Surrogate-model predictions

Formula, Space group, Case, Method, Remark, Result
wurtzite AlN, -, Na–Fe complex (Na_Al–Fe_Al), estimated HSE, -, binding energy (positive if they attract) (Fe_Al(0) + Na_Al(-2) → Fe_Al–Na_Al(-2)) 0.26 eV
beta-Ga2O3, -, Sc–Cu complex (Sc_Ga–Cu_Ga), surrogate HSE, -, binding energy (positive if they attract) (Cu_Ga(-2) + Sc_Ga(0) → Cu_Ga–Sc_Ga(-2)) 0.11 eV
zircon (O4SiZr), -, La–F complex (La_Zr–F_O), ML-predicted HSE, shallow levels aren't counted, transition level above valence band (+1/0) 0.22 eV
4H-SiC, P63mc, Ga on Si's site next to In on Si's site, surrogate HSE, shallow levels aren't counted, transition level above valence band (-1/-2) 1 eV
zinc-blende GeSi, -, "Sr–Se complex (Sr_Ge–Se_Ge), ordered mixed crystal", ML-predicted HSE, shallow levels aren't counted, transition level above valence band (+1/0) 0.35 eV
HfO4Si, I41/amd, In–F complex (In_Hf–F_O), surrogate HSE, -, binding energy (positive if they attract) (Fermi level at the valence band's top) 0.2 eV
zinc-blende GaSb, F-43m, Be–Al complex (Be_Ga–Al_Ga), estimated HSE, -, binding energy (positive if they attract) (between neutral defects) -0.02 eV
cuprite Cu2O, Pn-3m, "As hopping between interstitial positions, +3 charge state", ML-predicted r²SCAN, -, migration barrier 0.92 eV
B4 OZn, -, Co–C complex (Co_i–C_O), estimated HSE, -, binding energy (positive if they attract) (between neutral defects) 1.74 eV
hexagonal La2O3, P-3m1, "Zr hopping between interstitial positions, +4 charge state", surrogate r²SCAN, -, migration barrier 1.68 eV
garnet Al5O12Y3, Ia-3d, "Nb hopping between interstitial positions, +3 charge state", ML-predicted HSE, -, migration barrier 1.41 eV
β-N4Si3, -, Sr–Ge complex (Sr_Si–Ge_Si), ML-estimated HSE, shallow levels aren't counted, transition level above valence band (-1/-2) 2.21 eV